{"compound": "orthorhombic NiVO(PO4)2", "space_group": "No. 62", "method": "ML-r²SCAN+U", "minimum phonon thermal conductivity [W/m·K]": 1.37}